Values estimated by a neural network for known or invented materials.

Calculations on RbBr2 (Pnma) with ML-HSE06 yield an E<sub>f</sub> of -1.3 eV atom⁻¹.